1. film of rhombohedral ZnCO3(10-14) on rhombohedral Ti2O3(0001): ML-r2SCAN+rVV10 (remark: this method failed a lab check) work of separation 1.5 J/m²